The numbers that follow are not calculations or measurements: all are machine-learned estimates of what the specified method would give. Some random noise has been added.

Checked the ML-HSE06 pair binding energy (neutral charge states, negative if unbound) for a vacant O site in the first coordination shell of substitutional Be on the Ce site in CeO2 (Fm-3m) and got 3.3 eV.
For a system consisting of an extra N atom between lattice sites at the buried interface of ZrC (rock salt)-covered SiGe(001) (remark: an idealized interface), the ML-r2SCAN segregation energy per dopant atom is -2.2 eV.
The short answer is that the ML-r2SCAN+rVV10 relaxed work of separation (cost per unit area of detaching the film, with the impurity on the more favourable face) for Sb(0001)/W2B(101) (CuAl2 structure) with C impurities at 4.9e14 cm⁻² between film and substrate (remark: this method has passed no lab check, and failed one on pairs that react) is about 1.3 J/m².
For a complex of substitutional Si on the O site and Hf at a site normally held by Cu at nearest-neighbour separation in Cu2O, we find the ML-HSE06 neutral complex binding energy to be 1.2 eV.
Checked the ML-HSE06 binding energy (energy released when two neutral defects form a neutral pair) for the defect formed when a single vacancy captures the Hf_i defect in Ge and got 2.7 eV.
Turning to the first-neighbour pair formed by one Pd atom in an interstitial position and H at a site normally held by As in zinc-blende GaAs, the ML-HSE06 pair binding energy (neutral charge states, negative if unbound) amounts to 2.65 eV.
The ML-r2SCAN dopant segregation energy (positive if the dopant prefers the semiconductor interior to every interface site) for W at an interstitial site at the interface that Ge(110) forms with Mo (remark: an idealized interface) is -4.09 eV.
For the nearest-neighbour pair of one Pt atom in place of a host Ge atom and the Ba_Ge substitutional defect in SiGe, ordered as zinc blende (the real alloy is random) (remark: all defects neutral), ML-HSE06 gives the binding energy as 0.9 eV.
With exchange and correlation described by ML-HSE06, the binding energy (neutral pair relative to its separate neutral parts, positive if bound) for the Ni-on-Cu substitution in the first coordination shell of one C atom in an interstitial position in cuprite Cu2O is 1.37 eV.
The ML-r2SCAN work of separation (relaxed, with the impurity staying on whichever surface gives the lower energy) for W(110) deposited over 6.9e14 S atoms per square centimetre on baddeleyite-type HfO2(-111) (remark: not checked against measurements) is 0.14 J/m².
The entry for the Cu3Au(111)/rock salt-type MgO(001) interface with an amount of B equivalent to 0.58 ML (remark: not checked against measurements) records the ML-r2SCAN relaxed separation work (lower of the values for leaving the impurity on the film or on the substrate) as 0.4 J/m².
In the case of the Ir(001)/fluorite-type CaF2(111) interface with F at a dose of 7.9e14 cm^-2 (remark: this method failed a lab check: a work of adhesion's change between two substrates), the separation energy per unit area (after relaxation, impurity kept on the side that minimizes the energy) from ML-r2SCAN+rVV10 is 0.8 J/m2.
Property: separation energy per unit area (after relaxation, impurity kept on the side that minimizes the energy); system: TaN-ended Ta2N(-12-11) (ε-Fe2N structure) coated with Co(0001), with 6.9e14 atoms/cm² of P at the boundary (remark: this method has passed no lab check, and failed one on pairs that react); ML-r2SCAN+rVV10 value: 3.61 J/m².
This section concerns Ge with one Na atom in place of a host Ge atom sitting right next to a single Cd atom replacing Ge, whose neutral-state binding energy in ML-HSE06 is 1.2 eV.
